Estimated by a model fitted to DFT

crystal & method & remark & work of separation [J/m^2] \\
\hline
Pm$\bar{3}$m ThRh$_3$(110) grown on I4/mmm lanthanum oxytelluride (103) & ML-r2SCAN+rVV10 & this method failed a lab check: work of separation & 1.95 \\
R$\bar{3}$m calcium cyanamide (01$\bar{1}$2) grown on Pa$\bar{3}$ zinc diselenide (110) & ML-r2SCAN+rVV10 & - & 0.47 \\
P-4m2 AlInAs2(100) [zincblende (110)] on P63/mmc SrIn2P2(10-10) & ML-r2SCAN+rVV10 & - & 0.84 \\
Fddd silver sulfate (001) grown on R$\bar{3}$ CaSnF$_6$(01$\bar{1}$2) & ML-r2SCAN+rVV10 & - & 0.68 \\
Imm2 Cu$_2$SnTe$_3$(010) grown on I4$_1$/amd scandium vanadate (100) & ML-r2SCAN+rVV10 & this method failed a lab check: work of separation & 0.45 \\
R$\bar{3}$m MgAl$_2$Se$_4$(0001) grown on C2/m magnesium metavanadate (001) & ML-r2SCAN+rVV10 & - & 0.2 \\
Fm-3m Pb(100) on Pm-3m Cu3Au(100) & ML-r2SCAN+rVV10 & - & 1.96 \\
yttrium(0001) bonded to dinickel boride (101) (CuAl2 type) & ML-r2SCAN+rVV10 & this method has passed no lab check, and failed one on pairs that react & 4.21 \\
Pnma titanium monoboride (101) grown on Fm$\bar{3}$m copper(111) & ML-r2SCAN+rVV10 & - & 3.63 \\
P6$_3$/m lanthanum bromide (10$\bar{1}$0) grown on F$\bar{4}$3m zinc selenide (111)A & ML-r2SCAN+rVV10 & - & 0.24 \\
F$\bar{4}$3m beryllium selenide (110) grown on P$\bar{3}$m1 Mg$_3$Nb$_6$O$_{11}$(11$\bar{2}$0) & ML-r2SCAN+rVV10 & - & 1.01 \\
P213 PtAl(111) on Fm-3m Cu(100) & ML-r2SCAN+rVV10 & - & 3.2 \\